Surrogate-model predictions

Pt(111) on Sr-ended SrZrO3(101) (orthorhombic perovskite structure) was studied in ML-predicted r2SCAN+rVV10 (remark: this method failed a lab check: a work of adhesion's change between two substrates), where its work of separation equals 1.2 J/m².
Within ML-predicted r2SCAN+rVV10, a cubic RhSi (111)/hexagonal ZnO (0001)A junction (remark: this method failed a lab check: work of separation) is found to have a work of separation of 3.5 J/m².
a 1T'-MoTe2 (001)/zircon-type TbVO4 (110) junction was studied in ML-predicted r2SCAN+rVV10 (remark: this method failed a lab check: work of separation), where its work of separation equals 0.3 J/m².
a cubic Mo3Ga (111)/trigonal TiS2 (0001) junction was studied in ML-predicted r2SCAN+rVV10 (remark: this method failed a lab check: work of separation), where its work of separation equals 2.6 J/m².
Within ML-predicted r2SCAN+rVV10, an A15 Cr3Si (100)/hexagonal Nb2AlC (0001) junction is found to have a work of separation of 5.1 J/m².
P3121 AlPO4(0001) on P63mc BeO(11-20) was studied in ML-predicted r2SCAN+rVV10, where its work of separation equals 0.9 J/m².
a tetragonal WSi2 (001)/monoclinic Ni5Ge3 (100) junction was studied in ML-predicted r2SCAN+rVV10, where its work of separation equals 4.1 J/m².
Within ML-predicted r2SCAN+rVV10, a rock-salt TbAs (100)/perovskite Ti3AlC (110) junction is found to have a work of separation of 2.5 J/m².
Within ML-predicted r2SCAN+rVV10, Pnma SrRuO3(010) on P4/mmm CuAu(001) is found to have a work of separation of 3 J/m².
Within ML-predicted r2SCAN+rVV10, an Ag (001) coating on MgAl2O4 (001) (remark: this method failed a lab check: a work of adhesion's change between two substrates) is found to have a work of separation of 0.7 J/m².
a cubic YbHg (100)/hexagonal Nb3Se4 (11-20) junction was studied in ML-predicted r2SCAN+rVV10, where its work of separation equals 1.8 J/m².
P63/mmc Ti3AlC2(0001) on P42/mnm MgF2(101) was studied in ML-predicted r2SCAN+rVV10 (remark: this method failed a lab check: work of separation), where its work of separation equals 1.4 J/m².
P42/nmc ZrO2(001) on Fm-3m SrF2(111) was studied in ML-predicted r2SCAN+rVV10, where its work of separation equals 1.2 J/m².
a L12 NbRh3 (100)/tetragonal V8N (100) junction was studied in ML-predicted r2SCAN+rVV10, where its work of separation equals 5.6 J/m².
a trigonal MgI2 (01-11)/orthorhombic PdP2O6 (210) junction was studied in ML-predicted r2SCAN+rVV10, where its work of separation equals 1.4 J/m².
Within ML-predicted r2SCAN+rVV10, a cubic GaP (110)/monoclinic MgV2O6 (001) junction is found to have a work of separation of 0.6 J/m².
a cubic SrHg (110)/tetragonal Ta2B (001) junction was studied in ML-predicted r2SCAN+rVV10, where its work of separation equals 2.2 J/m².
a tetragonal Fe2B (001)/cubic PdCu3 (100) junction was studied in ML-predicted r2SCAN+rVV10, where its work of separation equals 4.4 J/m².
an Al3Sc (111) coating on quartz-type GeO2 (0001) was studied in ML-predicted r2SCAN+rVV10 (remark: this method failed a lab check: a work of adhesion's change between two substrates), where its work of separation equals 0.6 J/m².
P63/mmc Ru(10-10) on I4/mcm BaTe2(101) was studied in ML-predicted r2SCAN+rVV10 (remark: this method failed a lab check: work of separation), where its work of separation equals 2.5 J/m².